Surrogate-model predictions for possibly hypothetical materials

When Li4TiSe4 (I-42m) is calculated with ML-r2SCAN, the mean lattice thermal conductivity with one isotope of each element at 300 K by the Boltzmann equation in r2SCAN is 2.83 W/(m K).
We ran ML-r2SCAN+rVV10 on Al3Sc(111) on a SiO2(001) (α-cristobalite type) substrate (remark: this method failed a lab check) and found that its work of separation is 1.78 J/m².
When KV5Te8 (C2/m) is calculated with ML-r2SCAN+rVV10, the formation energy is -0.66 eV/atom.
We ran ML-r2SCAN+U on U2Ta6O19 (P-1) and found that its predicted band gap is 1.09 eV.
We ran ML-r2SCAN on amorphous SiO2/HfO2 with an oxide layer of 75% Mg and 25% Te (remark: a learned potential made the glass; this method failed a lab check; the HfO2 is largely crystalline) and found that its threshold shift is -0.400 V.
We ran ML-r2SCAN+rVV10 on a V_S^0 center in In3AsS6 (C2/m, #12) (S-rich) and found that its formation energy is 1.52 eV.
When SeSi4C4 (P-3m1, #164) (carriers: holes) is calculated with ML-HSE06 with spin-orbit coupling where it matters, averaged at 300 K, over all directions, the mean hole mass in HSE06 is 0.68 mₑ.
When Ni2RaSb2 (I4/mmm, #139) is calculated with ML-r2SCAN, the bulk modulus is 55 GPa.
When SnGaBa2 (Fm-3m, #225) is calculated with ML-r2SCAN, the predicted band gap is 0.00 eV.
When mullite-type Bi2Al4O9(010) deposited on cubic Ge(110) is calculated with ML-r2SCAN+rVV10 with HSE06 band edges, the valence offset (film less substrate) is -3.15 eV.
We ran ML-r2SCAN+U on VMgSbO6 (P42nm, #102) (remark: without LO-TO splitting) and found that its highest zone-center phonon frequency is 823 cm-1.
When AgMg(110) on an ilmenite-type ZnTiO3(10−14) substrate is calculated with ML-r2SCAN+rVV10 with HSE06 band edges, the electron barrier is 0.91 eV.